Machine-learning estimates, not calculations

cubic TiRu(100) on tetragonal Pt2Si(112) by estimated r2SCAN+rVV10 -> interface separation energy 4.08 J/m2
CoSi2(110) covered by Ca(111) by estimated r2SCAN+rVV10 (remark: this method has passed no lab check, and failed one on pairs that react) -> work of interfacial separation per unit area 2.48 J/m2
orthorhombic Ti6Ge5(010) on cubic NdZn(100) by estimated r2SCAN+rVV10 -> interface separation energy 2.74 J/m2
cubic TbHg(100) on tetragonal CaWO4(001) by estimated r2SCAN+rVV10 (remark: this method failed a lab check: work of separation) -> interface separation energy 2.21 J/m2
orthorhombic Y4C5(100) on orthorhombic MoGe2(001) by estimated r2SCAN+rVV10 -> interface separation energy 1.92 J/m2
I41md NbAs(001) on P63/mmc Hf2S(0001) by estimated r2SCAN+rVV10 -> interface separation energy 4.39 J/m2
cubic TbMg(100) on hexagonal Ta2AlC(0001) by estimated r2SCAN+rVV10 -> interface separation energy 3.31 J/m2
Sr(001) on ZrO2-ended BaZrO3(001) (cubic perovskite structure) by estimated r2SCAN+rVV10 (remark: this method failed a lab check: a work of adhesion's change between two substrates) -> work of interfacial separation per unit area 1.35 J/m2
cubic LaNi2(111) on hexagonal Ti(0001) by estimated r2SCAN+rVV10 -> interface separation energy 2.86 J/m2
LaScO3(100) covered by Ga(010) by estimated r2SCAN+rVV10 (remark: this method failed a lab check: a work of adhesion's change between two substrates) -> work of interfacial separation per unit area 1.18 J/m2
cubic LaPb3(110) on orthorhombic Cu2SnTe3(010) by estimated r2SCAN+rVV10 -> interface separation energy 1.05 J/m2
P63/mcm Ti5Si3(10-11) on Cmcm YSi(010) by estimated r2SCAN+rVV10 -> interface separation energy 2.56 J/m2
hexagonal V2GaC(10-10) on orthorhombic Ba2ZnSb2(011) by estimated r2SCAN+rVV10 (remark: this method failed a lab check: work of separation) -> interface separation energy 1.06 J/m2
cubic Cu2O(111) on rhombohedral Ba3V2O8(0001) by estimated r2SCAN+rVV10 -> interface separation energy 0.67 J/m2
trigonal Te(10-10) on tetragonal Cu2HgSiTe4(110) by estimated r2SCAN+rVV10 -> interface separation energy 0.4 J/m2
hexagonal SrAg5(11-21) on hexagonal Ru(10-11) by estimated r2SCAN+rVV10 -> interface separation energy 2.79 J/m2